Estimated by a model fitted to DFT

surrogate r2SCAN+rVV10 predicts that hexagonal Ni3N(0001)/orthorhombic SnS(100) (remark: this method failed a lab check: work of separation) has a work of separation per unit area of 1.7 J/m^2.
surrogate r2SCAN+rVV10 gives orthorhombic Ag3Sn(001)/NaTl-type LiGa(111) a work of separation per unit area of 1.2 J/m^2.